Values estimated by a neural network for materials that may not exist

formula, symmetry, case, functional, remark, result
Mo₂S₃/AlGaN₂(10-10), -, -, ML-r2SCAN with HSE06 band edges, this method failed a lab check, electron barrier 2.2 eV
CsGaSeBr2, P-1, -, ML-HSE06 hybrid DFT, -, estimated band gap 3.9 eV
Au₄Zn₂Ga, Cmcm, -, ML-r2SCAN meta-GGA, -, energy of formation -0.2 eV/atom
barium magnesium fluoride (BaMgF₄), Cmc2₁, "S-on-F substitution, optimal growth conditions for forming the defect", ML-r2SCAN with HSE06 band edges, further charges may be stable, formation energy with Fermi level in mid gap 2.4 eV